ML estimates for materials that may not exist

When a film of crystalline TiWC$_{2}$ on a-ZrO$_{2}$ is calculated with ML-r2SCAN meta-GGA (remark: a learned potential made the glass), the W$_{sep}$ (unrelaxed) is 1.63 J/m².
We ran ML-r2SCAN meta-GGA on a film of Ir$_{3}$Fe on a-SiO$_{2}$ (remark: a learned potential made the glass) and found that its W$_{sep}$ (unrelaxed) is 0.71 J/m².
We ran ML-r2SCAN meta-GGA on a film of Au$_{3}$Sc on a-ZrO$_{2}$ (remark: a learned potential made the glass) and found that its W$_{sep}$ (unrelaxed) is 2.24 J/m².
When a film of Hf$_{3}$Au on a-Al$_{2}$O$_{3}$ is calculated with ML-r2SCAN meta-GGA (remark: a learned potential made the glass), the W$_{sep}$ (unrelaxed) is 3.16 J/m².